Surrogate-model predictions

[ML-hybrid DFT (HSE06)] diamond cubic silicon, F–N complex (F_{i}–N_{i}): E_bind ((F_{i}-N_{i})^0 formed from F_{i}^+1 + N_{i}^-1, positive if bound) = 2.15 eV